ML-r2SCAN+rVV10 gives P-3m1 Sb2Te(0001) on Pnma PdGe(111) a contact potential of -0.31 eV. ML-r2SCAN+rVV10 predicts that Ti3B4 (001)/diplatinum silicide (100) has a contact potential of -1.48 eV.